Estimates, from a fitted model

ML-estimated coefficient of thermal conductivity [W m⁻¹ K⁻¹]:
NbSe<sub>0.92</sub>Sb<sub>3.08</sub>Ag<sub>3</sub>: 2.74
AlIn<sub>4</sub>Se<sub>8</sub>: 0.83
O<sub>3</sub>P<sub>2</sub>Sb<sub>2</sub>Zn: 2.82
NiCu<sub>2</sub>V<sub>2</sub>O<sub>8</sub>: 2.51
orthorhombic MgSi<sub>2</sub> (Pnnm, #58): 10.8
Na<sub>2</sub>CoP<sub>2</sub>H<sub>6</sub>O<sub>8</sub>: 1.77
rhombohedral Ca<sub>1.008</sub>Mg<sub>0.984</sub>Zn<sub>0.001</sub>Fe<sub>0.004</sub>Mn<sub>0.003</sub>C<sub>2</sub>O<sub>6</sub> (R-3, #148): 5.7
La3NI3: 1.90
Sr<sub>3</sub>SbGa<sub>3</sub>(SiO<sub>7</sub>)<sub>2</sub>: 1.64
KYbAgAsS4: 0.86
Sc<sub>0.96</sub>Yb<sub>0.04</sub>BO<sub>3</sub>: 17.9
hexagonal BaSbRu (P6<sub>3</sub>/mmc, #194): 5.5
Cd(HoTe<sub>2</sub>)<sub>2</sub>: 1.24
MnBi<sub>4</sub>Se<sub>7</sub>: 0.93
Ba<sub>2</sub>HfTe<sub>4</sub>: 0.60
Ag<sub>3</sub>Sb<sub>0.82</sub>As<sub>0.18</sub>S<sub>3</sub>: 0.278
Ca<sub>0.41</sub>Sr<sub>0.59</sub>F<sub>2</sub>: 4.02
CsSe: 0.69
AgLaCu<sub>2</sub>F<sub>8</sub>: 1.15
LiAg5Hg2Te3S2: 0.240
Tb3Al5Te12: 0.95
Hf<sub>3</sub>Ni<sub>3</sub>As<sub>4</sub>: 3.33
KLaTi<sub>2</sub>S<sub>6</sub>: 0.73
monoclinic Sr<sub>2</sub>SiTe<sub>2</sub>Se<sub>2</sub> (P2<sub>1</sub>/m, #11): 0.81